Estimates, from a fitted model

Table. ML-estimated high-frequency dielectric constant.
P3Pb5ClO9: 4.4
ZnP2S4: 6.2